Estimates, from a fitted model

# ML-estimated formation enthalpy [eV/atom]; ML-estimated volume modulus [GPa]; ML-estimated hardness [gigapascals]; ML-estimated Debye temperature Θ_D [K]; ML-estimated atomic volume [Å³ per atom]
LaO (Fm-3m, No. 225) | -3.13, 130, 5.0, 355, 17.12
LaIn5 | -0.37, 53, 1.5, 190, 26.7
Eu3Ge3O5 | -2.33, 73, 5.5, 295, 17.13
Li7MnC4 | -0.11, 60, 5.1, 566, 10.84
K2Ce2Zr2RuF20 | -3.63, 39.7, 3.4, 284, 15.25
ordered BaW3Se7.5S1.5 | -0.71, 35.6, 2.7, 178, 24.6
CsAsO3 | -1.79, 21.6, 1.8, 203, 19.94
EuRh6Sb4 | -0.65, 143, 5.7, 262, 18.10